{"formula": "Ti3V3Ir2O16", "sg": "P21", "xc": "ML-r2SCAN+U", "hole effective mass mp* [m0]": 5.0}
{"formula": "Cu3B2O6", "sg": "P-1", "xc": "ML-DFT-r2SCAN", "G-modulus [GPa]": 37.6}
{"formula": "Pt5Sc6Ge(1 1 1) slab", "sg": "P2/m", "xc": "ML-DFT-r2SCAN", "surface energy [J/m²]": 1.29}
{"formula": "Pa-3 SrN2O6(100) on P63/mmc TlInS2(0001)", "xc": "ML-r2SCAN+rVV10", "remark": "this method failed a lab check", "work of separation [J/m²]": 0.13}
{"formula": "YIn2Al3O9", "sg": "P31", "xc": "ML-evGW0", "estimated VBM–CBM gap [eV]": 5.75}
{"formula": "SnK5Sb3", "sg": "C2/m", "xc": "ML-DFT-r2SCAN", "enthalpy of formation [eV atom⁻¹]": -0.55}
{"formula": "Ca0.5Pb0.5Zr0.25Hf0.75O3/SrZr0.25Sn0.75O3 on Ca0.5Pb0.5HfO3(001)", "xc": "an ML model of a dielectric-dependent hybrid + SOC", "remark": "this method failed a lab check", "valence band lineup (Ca0.5Pb0.5Zr0.25Hf0.75O3 measured from SrZr0.25Sn0.75O3) [eV]": 1.64}
{"formula": "Ir", "sg": "Fm-3m", "case": "dilute Rh dopant", "xc": "ML-DFT-r2SCAN", "enthalpy of solution from the pure element [eV]": -0.09}
{"formula": "amorphous B79Nb21 oxide", "xc": "ML-r2SCAN+rVV10", "remark": "a learned potential made the glass", "formation energy per atom [eV atom⁻¹]": -2.58}
{"formula": "Ta0.54Hf0.24Al0.14Nb0.08O2.24 glass", "xc": "ML-r2SCAN with HSE06's shift", "remark": "a learned potential made the glass; this method failed a lab check", "estimated Tauc optical gap [eV]": 4.62}
{"formula": "Hg2AgGaSe2S2(-3 3 1) slab", "sg": "P1", "case": "from the bulk band edges", "xc": "ML-DFT-r2SCAN", "VBM depth below vacuum [eV]": 5.78}
{"formula": "LiCd2GaS4", "sg": "I-4", "xc": "ML-DFT-HSE06", "estimated VBM–CBM gap [eV]": 3.02}
{"formula": "SrSbF", "sg": "P21/m", "xc": "ML-vdW-DF-cx", "estimated VBM–CBM gap [eV]": 0.00}
{"formula": "GaAl2BP4", "sg": "R3", "case": "P_B", "xc": "ML-DD-RSH-CAM", "remark": "further charges may be stable", "(+/0) donor level above the valence band [eV]": 1.49}
{"formula": "amorphous SiO2/HfO2 with a mixed-oxide dipole layer (75% Cs, 25% Bi)", "xc": "ML-DFT-r2SCAN", "remark": "a learned potential made the glass; this method failed a lab check; the HfO2 is largely crystalline", "threshold voltage shift [V]": -1.949}
{"formula": "Mg5Nb8O24", "sg": "P222", "xc": "ML-DFT-r2SCAN", "G-modulus [GPa]": 68}
{"formula": "β-Ga2O3/β-AlGaO3 on β-In0.25Ga1.75O3(010)", "xc": "an ML model of a dielectric-dependent hybrid + SOC", "remark": "this method failed a lab check", "valence band lineup (β-Ga2O3 measured from β-AlGaO3) [eV]": 0.02}
{"formula": "TiMnAs2", "sg": "P21/c", "case": "(100) surface", "xc": "ML-DFT-r2SCAN", "surface energy [J/m²]": 0.90}
{"formula": "NbGaGe", "sg": "Fdd2", "case": "neutral Nb vacancy, Nb-rich", "xc": "ML-DFT-r2SCAN", "E_form [eV]": 2.67}
{"formula": "AlHo3C", "sg": "Pm-3m", "xc": "ML-DFT-r2SCAN", "unscreened plasma frequency [eV]": 0.79}
{"formula": "Li6TeS2(1 1 4) slab", "sg": "I4/mmm", "case": "from the bulk band edges", "xc": "ML-DFT-HSE06", "VBM depth below vacuum [eV]": 4.86}
{"formula": "graphite/ML GaSe junction", "xc": "ML-r2SCAN+rVV10 with HSE06 band edges", "remark": "this method failed a lab check", "n-type Schottky barrier height [eV]": 1.20}
{"formula": "Fe(110) deposited on BaSnO3(110), lattice match 2", "xc": "ML-r2SCAN+rVV10", "remark": "this method failed a lab check", "work of separation [J/m²]": 2.38}
{"formula": "As solute in Cu at 900 K", "xc": "ML-DFT-r2SCAN", "grain-boundary segregation free energy ΔG_seg [eV]": -0.58}
{"formula": "AlCuBaSi2S7", "sg": "P31", "xc": "ML-DFT-HSE06", "enthalpy of formation [eV atom⁻¹]": -1.08}
{"formula": "Zr3N2", "sg": "R-3c", "xc": "ML-r2SCAN, from the Fermi surface", "mean plasma frequency [eV]": 3.08}
{"formula": "Si0.57Sr0.27Mg0.16O1.57 glass", "xc": "ML-DFT-r2SCAN", "remark": "a learned potential made the glass", "εs": 7.6}
{"formula": "K2TeCl4", "sg": "I4/mmm", "xc": "ML-DFT-HSE06", "estimated VBM–CBM gap [eV]": 2.97}
{"formula": "TaPt3/c-BN(110) interface", "xc": "ML-r2SCAN with HSE06 band edges", "remark": "this method failed a lab check", "n-type Schottky barrier height [eV]": 3.07}
{"formula": "Al2Cd2Se3O", "sg": "C2", "xc": "ML-DFT-r2SCAN", "κL (avg., isotopically pure, 300 K, r2SCAN-BTE) [W/(m·K)]": 2.91}
{"formula": "Na8H12CuN6O4", "sg": "P-1", "xc": "ML-r2SCAN+rVV10", "hole effective mass mp* [m0]": 16.0}
{"formula": "Pd", "sg": "Im-3m", "case": "dilute Ti solute", "xc": "ML-DFT-r2SCAN", "enthalpy of solution from the pure element [eV]": -3.24}